Crystal, Functional, Interfacial energy per unit area (γ_int) [J/m^2]
RuZn3 contact on BAs(001), ML-r2SCAN, 0.9
ZrRh3 contact on AlSb(001), ML-r2SCAN, 0.0
WP2 contact on N-terminated diamond(111), ML-r2SCAN, 5.0
TaCr2 on Ga2AsP(001), ML-r2SCAN, 0.9